Within ML-r2SCAN, La3LuO6 in Ia-3, no. 206 (for T = 300 K) is found to have an isotope-pure lattice thermal conductivity (LTC) of 5.5 W/(m·K).

amorphous Ta43Hf29Zr21Ge7 oxide was studied in ML-r²SCAN with HSE06's shift (remark: a learned potential made the glass; this method failed a lab check), where its predicted Tauc optical gap equals 4.86 eV.

MgAg5Au6 in P-6m2, no. 187 was studied in ML-r2SCAN, where its K0 equals 122 GPa.

the Zr5Ge3/AlN(10-10) interface was studied in ML-r2SCAN, where its interfacial energy equals 2.03 J m-2.

Ge21Te29Se50 glass was studied in an ML model of a learned potential, where its mass per unit volume equals 4.50 g/cm^3.

Within ML-r²SCAN with HSE06's shift, Ge19Si7P5Se69 glass (remark: a learned potential made the glass; this method failed a lab check) is found to have a predicted Tauc optical gap of 1.72 eV.

Within ML-r²SCAN with HSE06 band edges, the ZrMo2/AlGaAs2(001) interface (remark: this method failed a lab check) is found to have an n-type barrier height of 0.74 eV.

Within an ML model of a learned potential, As15Se85 glass is found to have a mass per unit volume of 4.13 g/cm^3.